Surrogate-model predictions

Task: estimate the estimated r2SCAN+rVV10 result for Mo₂B(101) [I4/mcm] on Cd(0001) [P6₃/mmc].
Answer: work of separation (WoS) 2.27 J/m2